Estimated by a model fitted to DFT

{"formula": "RuAl(111) deposited on WN(0001)", "xc": "estimated r2SCAN+rVV10", "work of separation W_sep [J/m²]": 5.91}
{"formula": "TlErS2(0001) deposited on Ca2SnO4(010)", "xc": "estimated r2SCAN+rVV10", "work of separation W_sep [J/m²]": 0.47}
{"formula": "NdBO3(101) deposited on LaBO3(101)", "xc": "estimated r2SCAN+rVV10", "work of separation W_sep [J/m²]": 1.73}
{"formula": "Pt2B(0001) deposited on ZnSb(100)", "xc": "estimated r2SCAN+rVV10", "remark": "this method failed a lab check: work of separation", "work of separation W_sep [J/m²]": 2.28}
{"formula": "hexagonal La(0001) deposited on ZrNi3(10-11)", "xc": "estimated r2SCAN+rVV10", "work of separation W_sep [J/m²]": 3.67}
{"formula": "Pm-3m ZrIr3(100) on P4/mmm NbIr(100)", "xc": "estimated r2SCAN+rVV10", "work of separation W_sep [J/m²]": 5.57}
{"formula": "WB(001) deposited on Yb3Si5(10-11)", "xc": "estimated r2SCAN+rVV10", "work of separation W_sep [J/m²]": 2.47}
{"formula": "AlAs(110) deposited on KNbO3(010)", "xc": "estimated r2SCAN+rVV10", "work of separation W_sep [J/m²]": 1.43}
{"formula": "Ti3AlC2(0001) deposited on GdTaO4(001)", "xc": "estimated r2SCAN+rVV10", "remark": "this method failed a lab check: work of separation", "work of separation W_sep [J/m²]": 2.56}
{"formula": "Ge(110) deposited on Li2Te(111)", "xc": "estimated r2SCAN+rVV10", "work of separation W_sep [J/m²]": 0.45}
{"formula": "Nb5Se4(110) deposited on Ti5Se4(110)", "xc": "estimated r2SCAN+rVV10", "work of separation W_sep [J/m²]": 1.69}
{"formula": "P-3m1 SrMg2As2(10-11) on P42/mnm GeO2(110)", "xc": "estimated r2SCAN+rVV10", "work of separation W_sep [J/m²]": 0.79}
{"formula": "Ca(001)/Si-terminated caesium chloride-type RuSi(111)", "xc": "estimated r2SCAN+rVV10", "remark": "this method has passed no lab check, and failed one on pairs that react", "work of separation W_sep [J/m²]": 2.86}
{"formula": "NdHg(111) deposited on VH2(111)", "xc": "estimated r2SCAN+rVV10", "work of separation W_sep [J/m²]": 2.03}
{"formula": "Ce(111)/FeSi-type CoSi(110)", "xc": "estimated r2SCAN+rVV10", "remark": "this method has passed no lab check, and failed one on pairs that react", "work of separation W_sep [J/m²]": 3.2}
{"formula": "PtCoO2(0001) deposited on A15 W(110)", "xc": "estimated r2SCAN+rVV10", "work of separation W_sep [J/m²]": 7.01}
{"formula": "P63/mmc Ru(10-10) on P-3m1 La2O3(01-11)", "xc": "estimated r2SCAN+rVV10", "remark": "this method failed a lab check: work of separation", "work of separation W_sep [J/m²]": 1.61}
{"formula": "CaS(100) deposited on Ba2ZnN2(001)", "xc": "estimated r2SCAN+rVV10", "work of separation W_sep [J/m²]": 1.15}
{"formula": "NdCd(100) deposited on Ta2B(101)", "xc": "estimated r2SCAN+rVV10", "work of separation W_sep [J/m²]": 3.31}
{"formula": "P-6m2 MoP(10-10) on Pbam PbZrO3(001)", "xc": "estimated r2SCAN+rVV10", "remark": "this method failed a lab check: work of separation", "work of separation W_sep [J/m²]": 1.06}
{"formula": "Tm(0001) deposited on Cr2O3(01-12)", "xc": "estimated r2SCAN+rVV10", "remark": "this method failed a lab check: work of separation", "work of separation W_sep [J/m²]": 3.47}
{"formula": "BaNbO3(100) deposited on Ni2In3(01-11)", "xc": "estimated r2SCAN+rVV10", "work of separation W_sep [J/m²]": 1.29}
{"formula": "KLaO2(0001) deposited on Sc2S3(001)", "xc": "estimated r2SCAN+rVV10", "work of separation W_sep [J/m²]": 0.29}
{"formula": "P6/mmm YSi2(11-20) on Cmcm LaRh(001)", "xc": "estimated r2SCAN+rVV10", "work of separation W_sep [J/m²]": 2.34}
{"formula": "Pt2B(10-10) deposited on MoGe2(100)", "xc": "estimated r2SCAN+rVV10", "work of separation W_sep [J/m²]": 3.11}
{"formula": "C2/m CoGe(110) on Fm-3m Pt(111)", "xc": "estimated r2SCAN+rVV10", "work of separation W_sep [J/m²]": 3.86}
{"formula": "Co2AlSi2(11-20) deposited on AlF3(10-14)", "xc": "estimated r2SCAN+rVV10", "remark": "this method failed a lab check: work of separation", "work of separation W_sep [J/m²]": 0.53}
{"formula": "Pm-3m HfRu(111) on P-6m2 MoP(10-10)", "xc": "estimated r2SCAN+rVV10", "work of separation W_sep [J/m²]": 4.48}
{"formula": "AlB2(10-12) deposited on YMg(100)", "xc": "estimated r2SCAN+rVV10", "work of separation W_sep [J/m²]": 3.29}
{"formula": "P6/mmm MgB2(0001) on Fd-3m NdMg2(111)", "xc": "estimated r2SCAN+rVV10", "work of separation W_sep [J/m²]": 4.05}
{"formula": "Pm-3m ErMg(110) on I-42d CuGaS2(101)", "xc": "estimated r2SCAN+rVV10", "remark": "this method failed a lab check: work of separation", "work of separation W_sep [J/m²]": 2.39}
{"formula": "Mg2PN3(100) deposited on Rb2O(111)", "xc": "estimated r2SCAN+rVV10", "work of separation W_sep [J/m²]": 0.48}